ML-DFT-r2SCAN predicts that LiVO3·H2O (P1) has a CBM effective mass of 7.6 mₑ.

ML-DFT-r2SCAN gives LuBeVWO8 (Cmcm) a CBM effective mass of 2.13 mₑ.

ML-DFT-r2SCAN gives Ag5VS4F2 (Amm2) a CBM effective mass of 0.88 mₑ.

ML-DFT-r2SCAN predicts that Tl3Pb2UTe6 (C2/m) has a CBM effective mass of 4.9 mₑ.

ML-r2SCAN+rVV10 gives C14H13NO2 (P-1) a CBM effective mass of 6.4 mₑ.

ML-DFT-r2SCAN gives K5TiVOF12 (Cm) a CBM effective mass of 39 mₑ.

ML-r2SCAN+rVV10 predicts that Rb2SrPaTe4 (P2/m) has a CBM effective mass of 7.8 mₑ.

ML-DFT-r2SCAN predicts that SrY3HfGa2N7 (P3m1) has a CBM effective mass of 0.38 mₑ.

ML-DFT-r2SCAN predicts that Al4Zr3O12 (P-1) has a CBM effective mass of 4.0 mₑ.

ML-r2SCAN+rVV10 predicts that TcTe2Br6Cl6 (P-1) has a CBM effective mass of 6.1 mₑ.

ML-r2SCAN+U+rVV10 predicts that YAgSnCl6 (P-31c) has a CBM effective mass of 1.23 mₑ.

ML-r2SCAN+rVV10 gives CuAl2SbO6 (C2/m) a CBM effective mass of 0.65 mₑ.

ML-DFT-r2SCAN predicts that Cs2Cr4O13 (P21/c) has a CBM effective mass of 24.5 mₑ.

ML-DFT-r2SCAN predicts that Sr6Pd5O15 (C2) has a CBM effective mass of 6.6 mₑ.

ML-r2SCAN+rVV10 gives C14H13N5O5S (P-1) a CBM effective mass of 9.3 mₑ.

ML-r2SCAN+rVV10 gives Ba8Y3BiSb4O24 (Pm-3m) a CBM effective mass of 0.68 mₑ.